Machine-learning estimates, not calculations

estimated r²SCAN+rVV10 run on hexagonal Ti5Si3(10-10) deposited on cubic TmTl(100) finished: ideal work of separation (W_sep) = 3.1 J m-2
estimated r²SCAN+rVV10 run on P4/mmm Ba2Nb5O9(001) on Cmcm Zr3AlN(021) finished: ideal work of separation (W_sep) = 2.5 J m-2
estimated r²SCAN+rVV10 run on cubic ScAs(100) deposited on hexagonal TiB2(10-12) finished: ideal work of separation (W_sep) = 2.1 J m-2
estimated r²SCAN+rVV10 run on CuZn(110) on Ga-ended Ti2GaC(0001) (211 MAX structure) (remark: this method has passed no lab check, and failed one on pairs that react) finished: separation work = 2.6 J m-2
estimated r²SCAN+rVV10 run on cubic Li(111) deposited on hexagonal Os(0001) finished: ideal work of separation (W_sep) = 2.7 J m-2
estimated r²SCAN+rVV10 run on monoclinic TaSb2(001) deposited on rhombohedral LaSb5O12(10-14) (remark: this method failed a lab check: work of separation) finished: ideal work of separation (W_sep) = 3.1 J m-2
estimated r²SCAN+rVV10 run on cubic ErMg(100) deposited on monoclinic GdNbO4(110) (remark: this method failed a lab check: work of separation) finished: ideal work of separation (W_sep) = 2 J m-2
estimated r²SCAN+rVV10 run on tetragonal NbP(001) deposited on orthorhombic HfSi(110) finished: ideal work of separation (W_sep) = 3.5 J m-2
estimated r²SCAN+rVV10 run on cubic CdO(100) deposited on hexagonal BaNiO3(11-20) finished: ideal work of separation (W_sep) = 1 J m-2
estimated r²SCAN+rVV10 run on C2/m BiS2(10-1) on P4/nmm BaZrN2(001) finished: ideal work of separation (W_sep) = 1.2 J m-2
estimated r²SCAN+rVV10 run on rhombohedral NaRhO2(0001) deposited on hexagonal K3Bi(10-10) finished: ideal work of separation (W_sep) = 1 J m-2
estimated r²SCAN+rVV10 run on Li(110)–MgGa2O4(001) interface (remark: this method failed a lab check: a work of adhesion's change between two substrates) finished: separation work = 1.5 J m-2
estimated r²SCAN+rVV10 run on R-3 CaSnO3(01-12) on P63mc AlN(0001)A finished: ideal work of separation (W_sep) = 2.4 J m-2
estimated r²SCAN+rVV10 run on orthorhombic ZrTe5(010) deposited on rhombohedral RbHoS2(11-20) (remark: this method failed a lab check: work of separation) finished: ideal work of separation (W_sep) = 0.3 J m-2
estimated r²SCAN+rVV10 run on hexagonal Y5Si3(10-10) deposited on cubic LaMg2(110) finished: ideal work of separation (W_sep) = 2.4 J m-2
estimated r²SCAN+rVV10 run on Ru(0001) on RuB2(210) (ruthenium diboride structure) (remark: this method has passed no lab check, and failed one on pairs that react) finished: separation work = 4.3 J m-2
estimated r²SCAN+rVV10 run on cubic Ta(110) deposited on cubic V3Sb(111) finished: ideal work of separation (W_sep) = 4.2 J m-2
estimated r²SCAN+rVV10 run on orthorhombic Cu3Sn(001) deposited on orthorhombic Bi2MoO6(100) (remark: this method failed a lab check: work of separation) finished: ideal work of separation (W_sep) = 0.6 J m-2
estimated r²SCAN+rVV10 run on Mo(110)–Ca-ended CaSnO3(010) interface (remark: this method failed a lab check: a work of adhesion's change between two substrates) finished: separation work = 1.5 J m-2
estimated r²SCAN+rVV10 run on cubic LaSe(100) deposited on hexagonal NbN(10-10) finished: ideal work of separation (W_sep) = 2.1 J m-2
estimated r²SCAN+rVV10 run on cubic Cu(110) deposited on cubic Pd(111) finished: ideal work of separation (W_sep) = 3.5 J m-2
estimated r²SCAN+rVV10 run on orthorhombic PdGe(011) deposited on triclinic CaGe2O5(10-1) (remark: this method failed a lab check: work of separation) finished: ideal work of separation (W_sep) = 1.2 J m-2
estimated r²SCAN+rVV10 run on tetragonal W2B(101) deposited on TiO2(110) (P4_2/mnm) (remark: this method failed a lab check: work of separation) finished: ideal work of separation (W_sep) = 2.1 J m-2
estimated r²SCAN+rVV10 run on cubic CdS(110) deposited on tetragonal AlInAs2(100) [zincblende (110)] finished: ideal work of separation (W_sep) = 1.6 J m-2
estimated r²SCAN+rVV10 run on orthorhombic Sr2Si(100) deposited on tetragonal SrO2(001) finished: ideal work of separation (W_sep) = 0.8 J m-2
estimated r²SCAN+rVV10 run on Pd(001)–LiTaO3(11−20) interface (remark: this method failed a lab check: a work of adhesion's change between two substrates) finished: separation work = 1.1 J m-2
estimated r²SCAN+rVV10 run on monoclinic LaNbO4(010) deposited on orthorhombic HfGeTe4(010) finished: ideal work of separation (W_sep) = 0.3 J m-2
estimated r²SCAN+rVV10 run on rhombohedral Ca2AsI(0001) deposited on trigonal CaMg2As2(0001) finished: ideal work of separation (W_sep) = 0.2 J m-2
estimated r²SCAN+rVV10 run on Fd-3m LaNi2(100) on I4/mmm Ca4As2O(001) (remark: this method failed a lab check: work of separation) finished: ideal work of separation (W_sep) = 1.4 J m-2
estimated r²SCAN+rVV10 run on orthorhombic Nb2C(100) deposited on cubic TiRe(111) finished: ideal work of separation (W_sep) = 5.1 J m-2
estimated r²SCAN+rVV10 run on Pt(111)–Sn-ended Ti2SnC(0001) interface (remark: this method has passed no lab check, and failed one on pairs that react) finished: separation work = 3.5 J m-2
estimated r²SCAN+rVV10 run on rhombohedral Y2C(0001) deposited on orthorhombic Cu2HgSiS4(010) (remark: this method failed a lab check: work of separation) finished: ideal work of separation (W_sep) = 2.6 J m-2